Estimated by a model fitted to DFT

{"formula": "tetragonal Rb2CaH4(001)/hexagonal BaAgP(10-10) junction", "xc": "ML-estimated r2SCAN+rVV10", "work of separation [J/m^2]": 0.66}
{"formula": "fcc Cu(100)/cubic HoTl(110) junction", "xc": "ML-estimated r2SCAN+rVV10", "work of separation [J/m^2]": 2.68}
{"formula": "β-TeO3(10-11)/orthorhombic TlAgTe(001) junction", "xc": "ML-estimated r2SCAN+rVV10", "work of separation [J/m^2]": 1.74}
{"formula": "Zn(0001) on MoO2(010) (tugarinovite structure)", "xc": "ML-estimated r2SCAN+rVV10", "remark": "this method has passed no lab check, and failed one on pairs that react", "work of separation [J/m^2]": 0.67}
{"formula": "Pnma SrHfO3(101) on P63/mmc LaSeF(10-10)", "xc": "ML-estimated r2SCAN+rVV10", "work of separation [J/m^2]": 1.1}
{"formula": "Pt3Sn(111) on top of Mo-terminated MoB2(0001) (rhombohedral MoB2 type)", "xc": "ML-estimated r2SCAN+rVV10", "remark": "this method has passed no lab check, and failed one on pairs that react", "work of separation [J/m^2]": 4.15}
{"formula": "tetragonal Mo5Si3(110)/cubic Ca(110) junction", "xc": "ML-estimated r2SCAN+rVV10", "work of separation [J/m^2]": 2.31}
{"formula": "P4/mmm FePt(001) on Pnma NiGe(001)", "xc": "ML-estimated r2SCAN+rVV10", "work of separation [J/m^2]": 3.28}
{"formula": "Fm-3m ScAs(100) on Fm-3m NaI(110)", "xc": "ML-estimated r2SCAN+rVV10", "remark": "this method failed a lab check: work of separation", "work of separation [J/m^2]": 0.35}
{"formula": "cubic AuZn(100)/tetragonal ZnP2(001) junction", "xc": "ML-estimated r2SCAN+rVV10", "remark": "this method failed a lab check: work of separation", "work of separation [J/m^2]": 1.31}
{"formula": "fcc Al(110)/cubic ScSb(100) junction", "xc": "ML-estimated r2SCAN+rVV10", "work of separation [J/m^2]": 1.04}
{"formula": "orthorhombic FeAl3Si2(001)/cubic SrMg(100) junction", "xc": "ML-estimated r2SCAN+rVV10", "work of separation [J/m^2]": 2.6}
{"formula": "F-43m NiMnSb(100) on P-1 Nb2Se9(001)", "xc": "ML-estimated r2SCAN+rVV10", "remark": "this method failed a lab check: work of separation", "work of separation [J/m^2]": 2.07}
{"formula": "C15 NdPt2(100)/tetragonal Na2HgO2(001) junction", "xc": "ML-estimated r2SCAN+rVV10", "remark": "this method failed a lab check: work of separation", "work of separation [J/m^2]": 1.32}
{"formula": "hexagonal MgTe(10-10)/trigonal MgBr2(0001) junction", "xc": "ML-estimated r2SCAN+rVV10", "work of separation [J/m^2]": 0.14}
{"formula": "Pnma SrRuO3(010) on R-3m CdCN2(01-12)", "xc": "ML-estimated r2SCAN+rVV10", "remark": "this method failed a lab check: work of separation", "work of separation [J/m^2]": 1.37}
{"formula": "fcc Ag(110)/cubic Fe3O4(111) junction", "xc": "ML-estimated r2SCAN+rVV10", "work of separation [J/m^2]": 1.87}
{"formula": "monoclinic MgWO4(110)/cubic CsCl(110) junction", "xc": "ML-estimated r2SCAN+rVV10", "work of separation [J/m^2]": 0.42}
{"formula": "antifluorite Li2O(111)/hexagonal CdSe(0001)A junction", "xc": "ML-estimated r2SCAN+rVV10", "work of separation [J/m^2]": 0.46}
{"formula": "orthorhombic BaPd(010)/tetragonal Mo5Si3(110) junction", "xc": "ML-estimated r2SCAN+rVV10", "work of separation [J/m^2]": 1.8}
{"formula": "marcasite-type OsSb2(101)/cubic CdTe(110) junction", "xc": "ML-estimated r2SCAN+rVV10", "work of separation [J/m^2]": 0.9}
{"formula": "6H SiC(10-10)/tetragonal MgF2(110) junction", "xc": "ML-estimated r2SCAN+rVV10", "work of separation [J/m^2]": 0.89}
{"formula": "fcc Rh(100)/tetragonal Sr2ZnN2(001) junction", "xc": "ML-estimated r2SCAN+rVV10", "remark": "this method failed a lab check: work of separation", "work of separation [J/m^2]": 1.95}
{"formula": "L10 MnPt(101)/orthorhombic BaPdS2(110) junction", "xc": "ML-estimated r2SCAN+rVV10", "remark": "this method failed a lab check: work of separation", "work of separation [J/m^2]": 1.46}
{"formula": "P63/mmc Ti2GaN(0001) on P-4m2 InGaP2(112) [zincblende (110)]", "xc": "ML-estimated r2SCAN+rVV10", "remark": "this method failed a lab check: work of separation", "work of separation [J/m^2]": 3.2}
{"formula": "antiperovskite Ti3AlN(110)/fcc Al(100) junction", "xc": "ML-estimated r2SCAN+rVV10", "work of separation [J/m^2]": 3.71}
{"formula": "Pm-3n Nb3Au(110) on R3c BiAlO3(11-20)", "xc": "ML-estimated r2SCAN+rVV10", "remark": "this method failed a lab check: work of separation", "work of separation [J/m^2]": 4.17}
{"formula": "rhombohedral Y2C(0001)/cubic PdCu3(100) junction", "xc": "ML-estimated r2SCAN+rVV10", "work of separation [J/m^2]": 3.31}
{"formula": "cubic ZrRh3(100)/rhombohedral Ca2AsI(10-14) junction", "xc": "ML-estimated r2SCAN+rVV10", "remark": "this method failed a lab check: work of separation", "work of separation [J/m^2]": 1.91}
{"formula": "orthorhombic CuTe(001)/rock-salt KI(110) junction", "xc": "ML-estimated r2SCAN+rVV10", "remark": "this method failed a lab check: work of separation", "work of separation [J/m^2]": 0.17}
{"formula": "kagome CoSn(10-10)/orthorhombic Ge2ON2(110) junction", "xc": "ML-estimated r2SCAN+rVV10", "remark": "this method failed a lab check: work of separation", "work of separation [J/m^2]": 1.95}
{"formula": "F-43m BAs(111)B on P-3m1 Nd2O3(0001)", "xc": "ML-estimated r2SCAN+rVV10", "work of separation [J/m^2]": 1.25}